Please note that all values here are machine-learned estimates of the indicated method's results, not actual calculations or measurements. Some random noise has been added.

Note on the S interstitial at the interface that silicon(001) forms with Hf₂Cu (relaxed from COD 1524980) (remark: an idealized interface): interface segregation energy (referenced to the dopant inside the semiconductor, negative if the best interface site attracts it) with ML-predicted DFT-r2SCAN is -1.8 eV.
For one Pd atom in an interstitial position at an interface site in the CuGa₂ (relaxed from COD 1524302)/SiGe(001) stack (remark: an idealized interface), we find the ML-predicted DFT-r2SCAN best-site segregation energy to be -1.9 eV.
Here the segregation energy (minimum dopant energy over interface sites minus its energy within the semiconductor) for rhodium germanide on silicon(001) with Sn substituting for Si at the interface (remark: an idealized interface) is given by ML-predicted DFT-r2SCAN as -0.27 eV.
Result for vanadium at an interstitial site at the interface of antimony on SiGe(110) (remark: an idealized interface), ML-predicted DFT-r2SCAN level, solute segregation energy (energy with the dopant at its preferred interface site less that with it in the semiconductor): -0.44 eV.
With ML-predicted DFT-r2SCAN, the interfacial segregation energy for the palladium monosilicide/germanium(111) heterointerface hosting substitutional B (remark: an idealized interface) is -0.7 eV.
In the case of an extra Fe atom between lattice sites in the interfacial region of tin/germanium(001) (remark: an idealized interface), the interfacial segregation energy from ML-predicted DFT-r2SCAN is -2.1 eV.
With exchange and correlation described by ML-predicted DFT-r2SCAN, the minimum segregation energy (interface minus semiconductor interior, at the most favourable site) for Al at a site normally held by Si located at the silicon(001)/a-Nb₂O₅ boundary (remark: an idealized interface; a learned potential made the glass) is -1.4 eV.
Here the interfacial segregation energy (energy at the preferred interface site, taking the semiconductor interior as zero) for the Sc interstitial at the interface of silicon(001) with an overlayer of vanadium digermanide (remark: an idealized interface) is given by ML-predicted DFT-r2SCAN as about -3.0 eV.
Note on one Au atom in an interstitial position located at the germanium(001)/europium boundary (remark: an idealized interface): dopant segregation energy with ML-predicted DFT-r2SCAN is -3.2 eV.
Checked the ML-predicted DFT-r2SCAN interface segregation energy (referenced to the dopant inside the semiconductor, negative if the best interface site attracts it) for interstitial Au in the interfacial region of lutetium/silicon(001) (remark: an idealized interface) and got -3.2 eV.
Here the dopant segregation energy (best interface site relative to the semiconductor interior, negative if the interface is preferred) for interstitial Na at the interface of titanium on silicon(001) (remark: an idealized interface) is given by ML-predicted DFT-r2SCAN as -2.4 eV.
The ML-predicted DFT-r2SCAN result for the best-site segregation energy (interface minus semiconductor interior) of an interface between HfRh and silicon(111) containing a substitutional In atom (remark: an idealized interface) is -1.4 eV.
In the ML-predicted DFT-r2SCAN description of one As atom in place of a host Si atom at the silicon(001) face beneath a layer of a-Ta₀.₆Si₀.₄O₂.₃ (remark: an idealized interface; a learned potential made the glass), the segregation energy (best interface site versus semiconductor bulk, negative values favour pile-up) is -0.76 eV.
The entry for substitutional Se on the Si site at an interface site in the sodium (bcc)/SiGe(110) stack (remark: an idealized interface) records the ML-predicted DFT-r2SCAN segregation energy (energy change on moving the dopant from inside the semiconductor to its most stable interface site) as -2.9 eV.
The ML-predicted DFT-r2SCAN number for the energy of segregation (dopant at the optimal interface site minus dopant in the semiconductor) of Co at an interstitial site at the silicon(111) face beneath a layer of NbAu₂ (remark: an idealized interface) is -1.5 eV.
